ML-r2SCAN+U gives tetragonal BaYPb3O9 (I41/amd, #141) a ΔE_f of -1.80 eV/atom.
ML-DFT-HSE06 predicts that a triclinic Rb2HgO2(100) slab (P-1, #2) (from the bulk band edges) has a VBM depth below vacuum of 4.02 eV.
ML-r2SCAN+D3 gives Ga–Sb–Te–Se glass (8 at.% Ga, 13 at.% Sb, 20 at.% Te and 59 at.% Se) (remark: a learned potential made the glass) a predicted energy gap excluding band tails of 1.05 eV.
an ML model of a learned potential gives Ge–Si–Se glass (8 at.% Ge, 12 at.% Si and 80 at.% Se) a mass density (ρ) of 3.65 g cm⁻³.
ML-DFT-HSE06 predicts that an O-site vacancy (V_O) in tetragonal CaWO4 (P4/nbm, #125) (remark: further charges may be stable) has a (+/0) defect level above the top of the valence band of 3.60 eV.
ML-r2SCAN+rVV10 gives a tetragonal Cu2CdTiTe4(102) slab (I-42m, #121) (from the bulk band edges) a VBM depth below vacuum of 5.04 eV.
ML-DFT-r2SCAN predicts that LiFeSiS4 (I-4) has a predicted band-gap energy of 1.18 eV.
ML-r2SCAN+rVV10 gives a tetragonal Sc2Si3(114) slab (I-4m2, #119) a surface energy of 1.31 J/m2.
ML-DFT-r2SCAN predicts that amorphous SiO2/HfO2 with a mixed-oxide dipole layer (50% In, 50% Sc) (remark: a learned potential made the glass; this method failed a lab check; the HfO2 is largely crystalline) has a threshold-voltage change (ΔV_TH) of -0.121 V.
ML-DFT-r2SCAN gives Zr2Cu on H-terminated diamond(001) a specific interface energy γ_i of 1.86 J/m2.
ML-DFT-r2SCAN gives monoclinic Ba2RhNpS6 (C2/m, #12) an average electron effective mass of 2.31 m_e.
ML-DFT-r2SCAN predicts that amorphous SiO2/HfO2 with a mixed-oxide dipole layer (75% Nd, 25% Sm) (remark: a learned potential made the glass; this method failed a lab check; the HfO2 is largely crystalline) has a threshold-voltage change (ΔV_TH) of -0.562 V.